Surrogate-model predictions

P4/mbm Nb3B2(100) on Fm-3m TaC(100) by surrogate r2SCAN+rVV10 -> work of separation 4.07 J/m²
tetragonal Pd₄Se (110)/β-Co (100) stack by surrogate r2SCAN+rVV10 -> work of separation 3.48 J/m²
Pmmn Ag3Sn(001) on P-6m2 TaN(10-10) by surrogate r2SCAN+rVV10 -> work of separation 1.06 J/m²
Pm-3m SrHg(100) on Fm-3m TaN(100) by surrogate r2SCAN+rVV10 -> work of separation 1.22 J/m²